Properties predicted by machine learning for materials that may not exist (not calculations):

ML-r²SCAN+rVV10 run on P6422 TaSi2(10-10) on Cmc21 Zn2PN3(100) (remark: this method failed a lab check) finished: ideal work of separation (W_sep) = 2.47 J/m²
ML-r²SCAN+rVV10 run on cubic K2Pt(110) on cubic AlSb(100) (remark: this method failed a lab check) finished: ideal work of separation (W_sep) = 1.27 J/m²
ML-r²SCAN+rVV10 run on P6/mmm YbSi2(11-20) on Fd-3m MgAl2O4(111) (remark: this method failed a lab check) finished: ideal work of separation (W_sep) = 2.32 J/m²
ML-r²SCAN+rVV10 run on cubic LaPd3(100) on monoclinic ZrO2(11-1) (remark: this method failed a lab check) finished: ideal work of separation (W_sep) = 1.54 J/m²
ML-r²SCAN+rVV10 run on trigonal BaMg2As2(10-11) on trigonal CaCd2As2(0001) (remark: this method failed a lab check) finished: ideal work of separation (W_sep) = 0.90 J/m²
ML-r²SCAN+rVV10 run on tetragonal CuAu(101) on tetragonal ZrSiS(001) (remark: this method failed a lab check) finished: ideal work of separation (W_sep) = 0.99 J/m²
ML-r²SCAN+rVV10 run on P4/mbm V3B2(100) on R3m NiS(11-20) (remark: this method failed a lab check) finished: ideal work of separation (W_sep) = 4.12 J/m²
ML-r²SCAN+rVV10 run on hexagonal Os(0001) on cubic CsF(100) (remark: this method failed a lab check) finished: ideal work of separation (W_sep) = 0.40 J/m²